These calculated values have been blurred a little, so none is exact.

Turning to La0.9Al0.1O1.5 on a 3C-SiC substrate (remark: a learned potential made the glass; this method failed its lab check), the approximate r2SCAN with hybrid band edges hole barrier amounts to 0.09 eV.
Approximate r2SCAN with hybrid band edges hole barrier for SiO2 on a GaN substrate (remark: a learned potential made the glass): about 2.69 eV.
For reference, the approximate r2SCAN+rVV10 with HSE06 band edges hole barrier for Cmcm TiSi2(010) on R-3c Ba3W2O9(01-12) (remark: this method failed a lab check: a barrier's change between two metals on one substrate) is 4.8 eV.
If you need the hole barrier for the orthorhombic Ta3S2 (010)/orthorhombic Si2N2O (100) interface (remark: this method failed a lab check: a barrier's change between two metals on one substrate), approximate r2SCAN+rVV10 with HSE06 band edges gives 3.1 eV.
Method: approximate r2SCAN with HSE06 band edges; property: hole barrier; structure: a Zn/6H-SiC (0001) Schottky junction (remark: this method failed its lab check); value: about 1.99 eV.
The approximate r2SCAN+rVV10 with HSE06 band edges result for the hole barrier of monolayer MoSe2 on Fe(100) (remark: this method failed a lab check: a barrier's change between two contacts, against spectra) is 1.3 eV.
In approximate r2SCAN with HSE06 band edges, the hole barrier associated with the SiO2/LaPt interface (remark: a learned potential made the glass; doubtful) is 6.12 eV.
Within approximate r2SCAN with HSE06 band edges, the hole barrier for a Rh2Si/4H-SiC (0001) Schottky junction (remark: this method failed its lab check) comes to about 1.54 eV.
Approximate r2SCAN with HSE06 band edges predicts the hole barrier for a NiBi2/4H-SiC (0001) Schottky junction (remark: this method failed its lab check) to be about 1.75 eV.
The table lists the approximate r2SCAN with hybrid band edges hole barrier for amorphous Y1O1.09N0.27 on Si (remark: a learned potential made the glass; this method failed its lab check) as about 1.4 eV.
When a Cr/GaAs (110) Schottky junction (remark: this method failed a lab check: a barrier's change between two contacts on one III–V crystal; this method failed a lab check: a barrier's change between two nitrides or other such compounds on Si or Ge) is treated with approximate r2SCAN with HSE06 band edges, the hole barrier is 0.83 eV.
Result for a ZrB2/GaSb (100) Schottky junction (remark: this method failed a lab check: a barrier's change between two contacts on one III–V crystal; this method failed a lab check: a barrier's change between two nitrides or other such compounds on Si or Ge), approximate r2SCAN with HSE06 band edges level, hole barrier: -0.13 eV.
Turning to the hexagonal ZrNi3 (10-10)/tetragonal AgInS2 (110) interface (remark: this method failed a lab check: a barrier's change between two metals on one substrate), the approximate r2SCAN+rVV10 with HSE06 band edges hole barrier amounts to 1.47 eV.
With exchange and correlation described by approximate r2SCAN with HSE06 band edges, the hole barrier for HfSi2 on Si(001), with segregated Ge (remark: this method failed its lab check) is about 1.28 eV.
The hole barrier that approximate r2SCAN with HSE06 band edges assigns to a Zr2Rh/CdS (0001) Schottky junction (remark: this method failed its lab check) is about 2.71 eV.
In the case of a LuSi/Si (111) Schottky junction, with Er segregation (remark: this method failed its lab check; 4f levels left out), the hole barrier from approximate r2SCAN with HSE06 band edges is 0.7 eV.
The hole barrier obtained with approximate r2SCAN with HSE06 band edges for CrB2 on c-BN(001) (remark: this method failed its lab check) is 2.83 eV.
The hole barrier that approximate r2SCAN+rVV10 with HSE06 band edges assigns to Fm-3m TiN(100) on Pnma SrSnO3(010) (remark: this method failed a lab check: a barrier's change between two metals on one substrate) is 4.2 eV.
